compound	space group	case	method	remark	result
Pt3Al5Si	C2/c	-	ML-r²SCAN	-	bulk elastic modulus 152 GPa
Y3Mn7Ga8Pd6Pt6	Cm	-	ML-r²SCAN	-	elastic shear modulus 44.2 GPa
Sc2BiGeO6	P21/c	at 300 K	ML-r²SCAN	-	lattice thermal conductivity κ_pure of isotopically pure material 2.59 W/mK
Ca6N3Se	P21/m	-	ML-r²SCAN	-	heat of formation -1.19 eV per atom
V2CO	R-3m	(10-17) surface	ML-r²SCAN	-	E_vac − EF 3.84 eV
(Y,Ce)Ox-inserted amorphous SiO2/HfO2 (inserted cations: 75% Y, 25% Ce)	-	-	ML-r²SCAN	a learned potential made the glass; this method failed a lab check; the HfO2 is largely crystalline	ΔVth -0.442 V
Ar(110) [Fm-3m]/GeO2(110) [P42/mnm]	-	-	ML-r2SCAN+rVV10 with HSE06 band edges	-	valence band offset (film relative to the substrate) -1.67 eV
Ni4PdCu4	I4/mmm	(110) surface	ML-r²SCAN	-	E_vac − EF 4.67 eV
BaTiO3 (barium titanate)	R-3c	(11-20) surface	ML-r²SCAN	-	E_surf 1.04 J/m²
Y8Te3Sb3	C2	-	ML-r2SCAN+rVV10	-	intraband plasma frequency 1.75 eV
BaZnIrBi2	P4/mmm	-	ML-r²SCAN	-	elastic shear modulus 26.4 GPa
NaHoF4	I4/mcm	(112) surface, from the bulk band edges	ML-r²SCAN	4f levels left out	E_vac − E_VBM 9.38 eV
Cd3Ta electrode on ZrO2	-	-	ML-r²SCAN	a learned potential made the glass; this method failed a lab check	effective workfunction Φ_eff 3.86 eV
BaPt2	Fd-3m	-	ML-r²SCAN	-	bulk resistivity at room temperature 30.1 μΩ-cm
Rb5ZnGeBr3	Cmcm	neutral Rb vacancy (VRb), Rb-rich chemical potentials	ML-r²SCAN	-	defect formation energy 1.28 eV
Ga(IO3)3 (gallium iodate)	P63	-	an ML model of an optimally tuned hybrid with spin-orbit coupling	-	estimated energy band gap 5.82 eV
Li2BeC3	Pmma	-	ML-r2SCAN, quasi-harmonic to first order	-	αV/3 at 300 K (r2SCAN) 14.1 ×10⁻⁶ K⁻¹
Hf in Cu at 850 K	-	-	ML-r²SCAN	-	segregation free energy at grain boundaries (ΔF_seg) -0.82 eV
In3PS4	I-43m	-	ML-r2SCAN and r2SCAN+rVV10	-	static k value 28.5
Zn0.1875Cd0.125Mg0.6875Se/Al0.5625Ga0.4375As0.625Sb0.375 interface (substrate: InP(001))	-	-	ML-HSE06+SOC	this method failed a lab check	valence band offset (first layer relative to the second layer) -1.70 eV
Ba2Ta2O7	Cmcm	(010) surface	ML-r²SCAN	-	E_surf 0.37 J/m²
Lu2Zr2O7	C2	-	ML-r²SCAN	-	elastic shear modulus 70 GPa
La2AgTa3	Fmmm	-	ML-r²SCAN	-	estimated energy band gap 0.00 eV
BL MgMoTeO6	-	-	ML-r2SCAN+rVV10	this method failed a lab check	separation energy per unit area 0.513 J/m²
Sc4Cr2Si3C3	C2/c	-	ML-r²SCAN	-	heat of formation -0.59 eV per atom
amorphous B70Al12Hf11Ge7 oxide	-	-	ML-r2SCAN with HSE06's shift	a learned potential made the glass; this method failed a lab check	estimated Tauc bandgap Eg 6.37 eV
K2LaUTe4	P2/m	-	ML-r2SCAN+rVV10	-	hole mass 4.1 mₑ
SrHfSnS5	P21	-	ML-r²SCAN	-	direction-averaged phonon thermal conductivity of the isotopically pure crystal at 300 K from the Boltzmann transport equation with r2SCAN 1.46 W/mK
crystalline TiRuC2 on amorphous HfO2 with 4.5 O/nm² between them	-	-	ML-r²SCAN	a learned potential made the glass; this method failed a lab check	effective workfunction Φ_eff 4.05 eV
Ti4Al3V2Ir3	P4/nmm	-	ML-r²SCAN	-	elastic shear modulus 103 GPa
AgCl(100) [Fm-3m]/CsPbCl3(100) [Pm-3m]	-	-	ML-r2SCAN+rVV10 with HSE06 band edges	-	valence band offset (film relative to the substrate) -0.85 eV
a-(Y2O3)0.274(MgO)0.51(HfO2)0.217	-	-	ML-r²SCAN	a learned potential made the glass	static dielectric constant 16.5